Surrogate-model predictions for possibly hypothetical materials (not first-principles results).

Co2Sn2Cl3F9 (space group Cmme); ML-r²SCAN+U; formation energy per atom: -2.21 eV per atom
ScMg₂ (space group C2/c); ML-r²SCAN; formation energy per atom: -0.02 eV per atom
Pt₉ZnGa₂ (space group P4/mmm); ML-r²SCAN; formation energy per atom: -0.43 eV per atom
Ag₃ICl₂ (space group Imm2); ML-r²SCAN+rVV10; formation energy per atom: -0.49 eV per atom
RbPdFeO₄ (space group Pna2₁); ML-HSE06; formation energy per atom: -1.18 eV per atom
Ni₄Ag₃Sb (space group P4/mmm); ML-r²SCAN; formation energy per atom: 0.08 eV per atom
Ti2CoGe (space group Pmma); ML-r²SCAN; formation energy per atom: -0.46 eV per atom
Yb₁₀In₅Sn₆Ge₄ (space group P4/mbm); ML-r²SCAN; formation energy per atom: -0.68 eV per atom